Zr3SeO9 is characterized by a room-temperature ML-estimated coefficient of linear thermal expansion of 5.0 10⁻⁶/K.
Ba$_2$PbTe$_5$ is characterized by a room-temperature ML-estimated average atomic volume of 37 Å³ per atom.
Tm$_2$Te$_{1.8}$S$_{1.2}$ is characterized by a room-temperature ML-estimated shear modulus of 26.5 GPa.
Eu$_{0.992}$La$_{0.008}$As$_{0.98}$Te$_{0.02}$O$_4$ is characterized by a room-temperature ML-estimated bulk modulus K of 117 GPa.
Al$_4$As$_{10}$PbO$_{22}$ is characterized by a room-temperature ML-estimated static dielectric constant of 7.1.
TaBi7O13 is characterized by a room-temperature ML-estimated Debye temperature θ_D of 239 kelvin.
Ba2Ca0.97Ni0.03Fe2CuF14 is characterized by a room-temperature ML-estimated average atomic volume of 13.4 Å³ per atom.
Cu2CdGe0.72Sn0.28Se4 (I-42m) is characterized by a room-temperature ML-estimated microhardness of 2.74 GPa.